Surrogate-model predictions

* cubic YIr2(100) deposited on tetragonal Ba3TiS5(001): surrogate r2SCAN+rVV10 (remark: this method failed a lab check: work of separation) work of separation per unit area 1.31 J/m2
* bcc vanadium(100) deposited on hexagonal YCuO2(11-20): surrogate r2SCAN+rVV10 (remark: this method failed a lab check: work of separation) work of separation per unit area 2.19 J/m2
* monoclinic Pt3Si(10-1) deposited on mullite-type Bi2Al4O9(010): surrogate r2SCAN+rVV10 (remark: this method failed a lab check: work of separation) work of separation per unit area 1.13 J/m2
* tetragonal Ti3Ge(110) deposited on orthorhombic hafnium monosilicide (001): surrogate r2SCAN+rVV10 work of separation per unit area 2.98 J/m2
* R32 Ni3S2(10-11) on Im-3m Ir3Ge7(100): surrogate r2SCAN+rVV10 work of separation per unit area 1.55 J/m2
* Ir(111) on IrO2(110) (rutile structure): surrogate r2SCAN+rVV10 (remark: this method has passed no lab check, and failed one on pairs that react) interface separation energy 2.35 J/m2
* hexagonal molybdenum ditelluride (0001) deposited on cubic TbNiSb(110): surrogate r2SCAN+rVV10 work of separation per unit area 0.8 J/m2
* Sn(100) on BeAl2O4(100) (olivine structure): surrogate r2SCAN+rVV10 (remark: this method failed a lab check: a work of adhesion's change between two substrates) interface separation energy 0.94 J/m2
* P6/mmm ZrB2(0001) on P63/mmc GaSe(0001): surrogate r2SCAN+rVV10 (remark: this method failed a lab check: work of separation) work of separation per unit area 1.69 J/m2
* Fm-3m RbCl(100) on I-42d CuBS2(101): surrogate r2SCAN+rVV10 work of separation per unit area 0.48 J/m2
* cubic zinc selenide (110) deposited on monoclinic Bi2In4S9(100): surrogate r2SCAN+rVV10 work of separation per unit area 0.48 J/m2
* rock-salt erbium arsenide (100) deposited on hexagonal rhenium(10-10): surrogate r2SCAN+rVV10 work of separation per unit area 2.77 J/m2